Estimates for ideal, clean interfaces

* TiSi2(111) [Fddd]/monoclinic MoO2(100) junction: ML-r2SCAN+rVV10 work of separation 1.4 J m⁻²
* ScB12(110)/Sr2GeSe4(100) junction: ML-r2SCAN+rVV10 (remark: this method failed a lab check: work of separation) work of separation 1.3 J m⁻²
* PdGe(011)/CrSb(0001) junction: ML-r2SCAN+rVV10 work of separation 1.8 J m⁻²
* Al(111)/HfSiS(001) junction: ML-r2SCAN+rVV10 work of separation 0.6 J m⁻²
* HfGe2(010)/TaC(100) junction: ML-r2SCAN+rVV10 work of separation 2.1 J m⁻²
* interface between K(110) and BaO(001): ML-r2SCAN+rVV10 (remark: this method failed a lab check: a work of adhesion's change between two substrates) work of separation 0.2 J m⁻²
* Pm-3m TmAu(110) on Fm-3m BaO(100): ML-r2SCAN+rVV10 (remark: this method failed a lab check: work of separation) work of separation 1 J m⁻²
* cubic C(100)/AlP(100) junction: ML-r2SCAN+rVV10 work of separation 4.1 J m⁻²
* MoP(10-11)/K2UO4(001) junction: ML-r2SCAN+rVV10 (remark: this method failed a lab check: work of separation) work of separation 1 J m⁻²
* Co2MnSi(111)/Bi4O7(010) junction: ML-r2SCAN+rVV10 (remark: this method failed a lab check: work of separation) work of separation 2.6 J m⁻²
* Cmcm ZrSi(010) on P63/mmc Ti(0001): ML-r2SCAN+rVV10 work of separation 4.3 J m⁻²
* NaLuS2(0001)/MoO3(100) junction: ML-r2SCAN+rVV10 work of separation 0.6 J m⁻²
* NiB(010)/HfH2(112) junction: ML-r2SCAN+rVV10 work of separation 2.7 J m⁻²
* Ag(100)/AlAs(100) junction: ML-r2SCAN+rVV10 (remark: this method failed a lab check: work of separation) work of separation 1.3 J m⁻²
* Hf3AlN(001)/Sn(101) junction: ML-r2SCAN+rVV10 work of separation 2.5 J m⁻²
* NbTe4(100)/LuTaO4(11-1) junction: ML-r2SCAN+rVV10 (remark: this method failed a lab check: work of separation) work of separation 0.4 J m⁻²